Crystal & Symmetry & Functional & max. phononic bandgap width [cm-1] \\
\hline
LaS(S$_{2}$) & Cmcm & ML-r²SCAN & 119 \\
CsCr$_{3}$S$_{5}$ & C2/m & ML-r2SCAN+rVV10 & 4 \\